Estimated by a model fitted to DFT

| Formula | Method | Remark | Work of separation [J/m²] |
|---|---|---|---|
| orthorhombic AlO2H(100) with an orthorhombic thorium diselenide (101) overlayer | ML-r2SCAN+rVV10 | - | 0.4 |
| cubic aluminum phosphide (110) with an orthorhombic scandium digermanide (021) overlayer | ML-r2SCAN+rVV10 | this method failed a lab check: work of separation | 1.4 |
| cubic gallium nitride (110) with a cubic TmTl(110) overlayer | ML-r2SCAN+rVV10 | this method failed a lab check: work of separation | 2.2 |
| tetragonal iridium oxide (100) with an orthorhombic Pd7Se4(110) overlayer | ML-r2SCAN+rVV10 | - | 1.7 |
| cubic cuprous oxide (110) with a cubic molybdenum(110) overlayer | ML-r2SCAN+rVV10 | this method failed a lab check: work of separation | 2.8 |
| cubic calcium fluoride (110) with a cubic TiRe(100) overlayer | ML-r2SCAN+rVV10 | this method failed a lab check: work of separation | 0.8 |
| P63/mmc V2GaC(0001) on Fm-3m Au(110) | ML-r2SCAN+rVV10 | - | 3.6 |
| cubic TmIn3(110) with a cubic Cu3Au(110) overlayer | ML-r2SCAN+rVV10 | - | 2.5 |